Estimated by a model fitted to DFT

[ML-estimated HSE06] HfO2 in Pca21, Cr–Y complex (Cr_i–Y_Hf): Eb (positive means attraction) for Y_Hf¹⁻ + Cr_i³⁺ ⇌ (Y_Hf–Cr_i)²⁺ = 0.74 eV
[estimated HSE06] monoclinic ZrO2 in P21/c, Cu–P complex (Cu_i–P_O): Eb (positive means attraction) for P_O¹⁻ + Cu_i¹⁺ ⇌ (P_O–Cu_i)⁰ = 1.03 eV